Surrogate-model predictions

Compound; Space group; Case; Theory; Migration barrier [eV]
4H-SiC; P6_3mc; Co_i diffusion, q=+1; ML-predicted hybrid DFT (HSE06); 2.26
monoclinic ZrO2; P2_1/c; vacancy-assisted diffusion of substitutional B on Zr sites, q=-5; ML-predicted DFT (r2SCAN); 2.49